Estimates only: a machine-learned model predicted what each named method would give, and no value below is a calculation or measurement. Some random noise has been added.

The ML-predicted r2SCAN value of the relaxed interfacial work of separation for the Ir(111)/CaSnO3(001) (orthorhombic perovskite structure) stack with H impurities at 5.6e14 cm⁻² between the layers (remark: not checked against measurements) is about 0.80 J/m².
Evaluating the defect-pair binding energy (all species neutral, positive for attraction) for polar orthorhombic HfO2 containing one Mo atom in an interstitial position and the Nb interstitial as nearest neighbours with ML-predicted HSE06 gives about 1.8 eV.
The entry for interstitial Nb at the buried interface of ZrGe-covered Si(111) (remark: an idealized interface) records the ML-predicted r2SCAN interface segregation energy (lowest-energy interface site minus semiconductor bulk site) as -1.43 eV.
According to ML-predicted HSE06, the defect binding energy (pair and separate parts all uncharged, positive means bound) for Ru occupying one Si site as a nearest neighbour of one Ba atom in place of a host Si atom in 4H-SiC equals 0.22 eV.
Within the ML-predicted r2SCAN+rVV10 approximation, the relaxed separation work (lower of the values for leaving the impurity on the film or on the substrate) for a film of Ni(001) on lithium niobate-type LiTaO3(11-20) with C at an areal density of 3.7 nm^-2 at the interface (remark: this method failed a lab check: a work of adhesion's change between two substrates) takes the value 1.1 J/m².
At the ML-predicted HSE06 level, the pair binding strength (energy by which the neutral pair lies below its separate neutral constituents) for a single Zr atom replacing Si and Cu substituting for Si on neighbouring sites in SiGe is 0.62 eV.
If ML-predicted HSE06 is used for monoclinic HfO2 with Al occupying one Hf site sitting right next to the Hf_i defect (remark: all defects neutral), the resulting defect-defect binding energy is 6.4 eV.
Checked the ML-predicted r2SCAN interfacial segregation energy (energy at the preferred interface site, taking the semiconductor interior as zero) for an extra Ag atom between lattice sites at the ZrGe/Si(001) interface (remark: an idealized interface) and got -3.19 eV.
For an interstitial Ru atom and the Zr_i defect on neighbouring sites in SiGe, we find the ML-predicted HSE06 pair dissociation energy (energy needed to split the neutral pair into isolated neutral defects) to be 1.0 eV.
In the case of an interstitial Ni atom as a nearest neighbour of substitutional B on the Hf site in monoclinic HfO2, the pair dissociation energy (energy needed to split the neutral pair into isolated neutral defects) from ML-predicted HSE06 is about 5.6 eV.
With exchange and correlation described by ML-predicted r2SCAN+rVV10, the interfacial work of separation for an overlayer of K(110) on calcium hexaboride-type LaB6(111) with an amount of H equivalent to 4.75 ML at the buried interface (remark: this method has passed no lab check, and failed one on pairs that react) is 0.88 J/m².
With exchange and correlation described by ML-predicted HSE06, the binding energy (energy released when two neutral defects form a neutral pair) for Te occupying one O site as a nearest neighbour of substitutional F on the O site in ZrO2 is about -0.2 eV.
For an interface holding 1.2e15 atoms/cm² of C between Na(110) and Sn-ended Zr2SnC(0001) (211 MAX structure) (remark: this method has passed no lab check, and failed one on pairs that react), the relaxed adhesion energy (work per area to split the interface, minimized over which surface keeps the impurity) expected from ML-predicted r2SCAN+rVV10 is about 0.5 J/m2.
Checked the ML-predicted r2SCAN dopant segregation energy for the Te-on-Si substitution at the Si(110) face beneath a layer of Mg (remark: an idealized interface) and got -1.5 eV.
With exchange and correlation described by ML-predicted r2SCAN+rVV10, the relaxed separation work for the Cr(110)/KCl(110) (rock salt structure) interface after the addition of B at a dose of 2.7e14 cm^-2 (remark: this method failed a lab check: a work of adhesion's change between two substrates) is 0.63 J/m2.
